Estimates, from a fitted model

For each compound: ML-estimated band gap energy [electron volts]; ML-estimated Debye temperature θ_D [kelvin]; ML-estimated bulk modulus K [gigapascals]; ML-estimated melting point [kelvins]
CsI0.95Se0.05O2F2 4.2 154 16.6 590
BaZnC2O6 5.4 363 68 1200
orthorhombic K2Zn5As3.88P0.12 (Cmcm, #63) 1.1 256 39.5 1200
Ba0.6Sr0.4S 3.9 263 48.4 2100
Cu2Sn0.4Si0.6S4Zn 2.2 334 84 1300
Cs1.98K0.02AgBiBr6 2.1 137 23.7 820
CdFeBrO2 2.1 244 63 1200
cubic Rb1.9K0.1TeI6 (Fm-3m, #225) 1.4 110 13.7 800
Cr2FeCu3NiS8 0.64 321 76 1200
TiCo3Ni2Mo6O19 1.4 454 162 1500
Lu0.25La0.75N0.87 1.0 341 121 2200
Ca3P1.5As0.5O8 6.1 523 93 1800
Cs2Pd0.17Sn0.83Br6 2.0 113 10.8 780
Cs4Mg(GeSe3)2 2.4 143 18.3 1000
LiMg0.8Zn0.2N 3.1 763 99 1400
AlAs0.1Sb0.9 1.6 302 58 1300
Sr2ZnW0.92Se0.08O6 3.6 365 143 1900
RbY0.03Sb0.97Te2 0.53 148 21.6 900
K3Cr2P3WS14 1.7 219 20.3 1000
TbZnB5S10 3.0 367 58 1200
orthorhombic NaS4SbSi (Pnnm, #58) 2.5 232 21.7 850
ErBiRu2O9 0.60 394 144 1300
KTl2SbTe3 0.78 110 15.7 700
Mg4Ge3Se12Pt 1.6 231 42.1 1100
Ge0.42Hg0.58Se 1.3 147 29.4 760
Ba4SeCl6 5.1 208 31.9 1300
ordered Zn0.5Hg1.5SeF2 2.3 175 48.1 890
V0.2Ti0.8Se4 0.80 176 23.3 860
Zr3TiO7 2.2 539 170 2200
Ca3Al2As4 1.6 317 54 1700
Ga0.62Cu0.6548Ag0.0203Ge0.365S2 2.3 323 65 1200
orthorhombic Li0.5Zn0.5C1.4Al0.6N3 (Cmc21, #36) 4.9 441 60 1100